trigonal Mn$_4$Re$_3$W$_2$C$_9$ (P3m1, No. 156) | ML-r2SCAN meta-GGA | maximum plasma frequency: 2.54 eV
film of Hf$_2$Ga$_3$ on Si(110), with segregated H | ML-r2SCAN with HSE06 band edges (remark: this method failed a lab check) | hole barrier height: 0.74 eV
hexagonal Ca$_7$Zn$_{24}$SbOs$_{16}$ (P6/mmm, No. 191) | ML-r2SCAN meta-GGA | 700–1350 nm absorption cross section per volume of a sphere in water in the small-particle limit: 4.63 μm²/μm³
Pd3BeB (Amm2) | ML-r2SCAN meta-GGA | LSPR quality factor −ε′/ε″ (λ = 633 nm): 0.12
hexagonal AcNi$_2$Ga$_9$ (P6/mmm, No. 191) | ML-r2SCAN meta-GGA | CIELAB lightness L*: 86.1
Pr$_2$O$_2$Se(0001)/Ge(100) interface, fit 2 | ML-r2SCAN+rVV10 | shortest interfacial contact distance: 1.92 Å
Ca$_{0.61}$Si$_{0.39}$O$_x$ glass | ML-r2SCAN+rVV10 (remark: a learned potential made the glass) | average cation coordination number: 5.27
monoclinic Ti$_2$Ta$_4$Si$_3$C$_3$ (C2/c, No. 15) | ML-r2SCAN meta-GGA | Fermi-level density of states g(E$_F$) in the presence of SOC: 0.429 per eV per atom